Machine-learning estimates, not calculations

formula, functional, remark, ideal work of separation (W_sep) [J m-2]
V (110)/KErTe2 (10-14) interface, ML-predicted r2SCAN+rVV10, this method failed a lab check: work of separation, 1.6
P6/mmm MgB2(10-10) on P21/c Sr2B2O5(001), ML-predicted r2SCAN+rVV10, this method failed a lab check: work of separation, 1.5
TiN (100)/Hf2S (0001) interface, ML-predicted r2SCAN+rVV10, -, 3
Au (110)/TiS3 (001) interface, ML-predicted r2SCAN+rVV10, this method failed a lab check: work of separation, 0.8